Estimates, from a fitted model

ML-estimated band gap [electronvolts]:
Li2Hg3S4: 2.15
CsK8(Rh7O12)3: 1.28
Sr2SeO4: 4.49
MgTi2As2O10 (P21/c): 3.24
Bi4Pb6.65Mn0.35Se13: 0.34
AlAs0.858Bi0.142: 1.55
TiS3Pb: 0.91
SnNiAg2Se4: 0.85
La2Hf0.36Zr1.64O7: 4.86
Bi3Se2NO10.8Te0.2: 3.43
Nd2HfO5: 4.81
CdSe0.08S0.92: 2.30
In0.5Al0.5Sb (No. 216): 1.07
HgBr1.52I0.48: 3.07
CaS0.1Se0.9 (No. 225): 3.92
CsPbI0.24Br2.76: 2.30
Ho6Hf6PbWO25: 3.84
Ba3V4In2O16 (No. 14): 2.74
SbH5F6: 6.09
La2CN3F (No. 65): 3.34
Fe2CaO2.4S1.6: 1.20
CaC2N4H8S2Cl2: 4.59
Ga3Te1.48Se1.52: 1.68
Cs2HgGe2I12: 1.79
Cs4Hg(CoI4)3 (No. 62): 2.04
ZrS2WO9: 3.92
CuAs2: 0.99
Ag2BaS4Si: 2.40
H3InN2 (No. 206): 3.05
Yb6Zn4S13: 2.67
Co0.9Ni0.1I2O6: 3.46
Tb(GaS2)3: 2.73